# Output of a DFT surrogate for materials that may not exist (not calculations)

cubic BP (110) deposited on monoclinic ScTaO$_{4}$ (110)
functional: ML-r²SCAN+rVV10 with HSE06 band edges
barrier height for holes going from BP to ScTaO$_{4}$: 3.65 eV

F-43m ZnS(100) on I41/a AgTcO4(001)
functional: ML-r²SCAN+rVV10 with HSE06 band edges
barrier height for holes going from ZnS to AgTcO$_{4}$: 1.48 eV